{"formula": "NiZr4(PO4)6", "sg": "Pc", "xc": "ML-r²SCAN+U", "vibrational free energy at 600 K [meV per atom]": -9}